compound	symmetry	functional	energy at which direct absorption first reaches 10 per micrometre [eV]
Rb4WO5	P-1	ML-r²SCAN shifted to the HSE06 gap	5.52
triclinic C8H14O8	P-1	ML-r²SCAN+rVV10 shifted to the HSE06 gap	7.88
rhombohedral CaPuF6	R-3m	ML-r²SCAN shifted to the HSE06 gap	7.27
monoclinic La3YPd4F28	P2_1/c	ML-r²SCAN shifted to the HSE06 gap	4.67
monoclinic Li2PaIBr4Cl	C2/m	ML-r²SCAN+rVV10 shifted to the HSE06 gap	6.00
orthorhombic Li2HfS3	Cmce	ML-r²SCAN shifted to the HSE06 gap	3.12
orthorhombic NaIn(CN2)2	Pbcn	ML-r²SCAN shifted to the HSE06 gap	5.01
monoclinic RuBr2Cl6	C2/c	ML-r²SCAN+rVV10 shifted to the HSE06 gap	1.66